Estimates, from a fitted model

# ML-estimated volume per atom [Å³/atom]; ML-estimated bulk modulus [GPa]; ML-estimated heat conductivity [W/(m K)]; ML-estimated energy of formation [eV atom⁻¹]
Rb$_{3}$Cu$_{2}$H$_{7}$ = 17.61 15 1.43 -0.15
HgZr$_{6}$SC$_{2}$NCl = 16.35 150 8.3 -1.38
SrCdBF$_{7}$ = 13.34 49 1.17 -3.24
CuAsPtO$_{2}$ = 13.43 130 3.07 -0.88
Ce$_{0.02}$La$_{0.98}$S = 24.9 90 26.3 -2.37
Li$_{2}$MoCl$_{6}$ = 21.4 21 1.81 -1.54
RbTbSnTe$_{4}$ = 37.3 18 0.57 -0.97
Zn$_{2}$HfO$_{4}$ = 11.82 160 5.7 -2.68
Ba0.94Sr0.06O = 21.1 75 1.46 -2.86
ZrVC = 13.51 180 25.4 -0.73
Ti$_{1.96}$Nb$_{0.04}$AlC = 13.88 140 38.2 -0.74
BaMgFeF$_{7}$ = 13.32 57 2.25 -3.45
GdBi$_{2}$Sb$_{3}$Pd$_{2}$ = 24.4 71 9.4 -0.58
Ba$_{2}$GaSbO$_{6}$ = 13.11 170 5.7 -2.55
MoIn2Br8 = 33.3 11 0.59 -0.89
CsScH6C3OF5 [No. 62] = 12.60 15 1.31 -1.61
Eu$_{3}$Ge$_{2}$P$_{4}$ = 23.9 54 2.50 -1.00
V$_{2}$SO$_{6}$ = 12.16 43 3.20 -2.05
Cr$_{3}$ZrAl$_{9}$Ru$_{18}$ = 13.88 230 8.1 -0.38
La$_{0.2}$Nd$_{0.8}$Os$_{4}$As$_{12}$ = 18.32 140 3.21 -0.42
Hf3Ni0.8In0.2N0.83 = 16.37 170 9.0 -0.94
Mg$_{3}$Nb$_{2}$ZnO$_{9}$ = 10.81 160 2.86 -2.88
Gd$_{2}$MgSn$_{2}$ = 26.7 60 5.7 -0.74
CoIn$_{8}$Ba$_{2}$ = 27.2 44 19.1 -0.34